Estimates, from a fitted model

# ML-estimated volume per atom [Å³]; ML-estimated θ_D [K]; ML-estimated formation enthalpy [eV/atom]; ML-estimated incompressibility [GPa]; ML-estimated linear coefficient of thermal expansion [×10⁻⁶ K⁻¹]
Cr₃Na₂Cl₈: 23.3 212 -1.61 21.1 24.6
Hg₇Ag₂As₈I₆ (C2/m): 28.9 132 -0.15 29.2 21.4
NaDyMo₂O₈: 13.57 340 -2.52 84 11.7
K2SmPSO8: 14.54 367 -2.66 54 20.3
RbP₂O₄: 16.83 263 -2.31 21.4 27.6
Fe₂F₀.₅S₀.₅B: 10.40 481 -0.66 148 12.2
PdCoBa₃O₆: 15.41 307 -2.18 109 13.1
NaHg2BrO2: 19.50 161 -0.91 42.3 23.3
Os₂LiK₃O₉: 14.49 266 -1.57 40.4 25.9
Hf₂Nb₃Li₃O₁₃: 11.44 461 -3.06 121 10.9
Fe₂Na₂RbB₃O₉: 11.99 453 -2.25 73 13.9
Y0.8Gd0.2O0.7H1.6: 11.38 441 -1.80 86 12.6
Cr₂C: 9.58 662 -0.16 242 10.1
AlKS₂O₆: 13.76 400 -2.07 37.1 21.6
Ho₅.₆₄Ce₀.₃₆WO₁₂: 13.58 395 -3.61 156 8.5
Cu₂Hf: 14.97 283 -0.18 133 11.1
InPd3: 15.71 270 -0.48 157 13.5
Co₁₂Mg₂Ge₇: 12.81 407 -0.23 156 13.0
Na₀.₀₄Tl₀.₉₆Fe₃Te₃: 22.9 162 -0.18 29.9 21.1
LuBr₃ (R3̄): 33.0 136 -2.12 16.4 22.9
WCoF₆: 13.39 263 -2.49 22.5 19.8
ScPPb4O8: 15.97 239 -2.04 54 13.2
Ba₅Ge₀.₉Si₇.₁O₂₁: 15.15 432 -3.24 79 10.1
Ba₂IO: 32.1 150 -2.38 34.1 24.1
InPH5MnO5: 10.24 372 -1.41 50 15.0
K2MnSnTe4 (Fddd): 34.7 143 -0.72 16.7 25.4
HgRb₃Br₅: 37.0 107 -1.56 12.1 36.5
Mn₀.₅₆Zn₀.₄₄ZrF₆: 14.48 364 -3.56 67 8.8
CaGe4O6N8H10: 10.72 366 -0.73 34.7 15.5
NaCuBiAs2O11: 14.40 282 -1.18 40.7 11.7
ReAgH₃Pr₂N₃O₄ (P1̄): 12.77 303 -1.45 70 12.7
Pb₄RbB₃O₉: 15.70 221 -1.92 37.5 20.5